1. Ca4BiSb2Te (#10): ML-r2SCAN+rVV10 transverse sound speed 2.14 km/s
2. ZrPt8 (#139): ML-r2SCAN transverse sound speed 2.10 km/s
3. Cu3MnTe8 (#148): ML-r2SCAN transverse sound speed 1.74 km/s
4. Gd5Al2Sb6 (#55): ML-r2SCAN+rVV10 transverse sound speed 2.33 km/s